formula & symmetry & method & shear modulus [GPa] \\
\hline
orthorhombic titanium niobium antimonide (Ti$_{3}$Nb$_{3}$Sb$_{2}$) & No. 25 & ML-PBEsol & 39 \\
MgZn2S & P4/mmm & ML-r2SCAN & 26 \\
rhombohedral intermetallic Ba$_{2}$Mg$_{16}$Ag & No. 160 & ML-r2SCAN & 20 \\
orthorhombic Sc$_{3}$PO & No. 63 & ML-PBEsol & 77 \\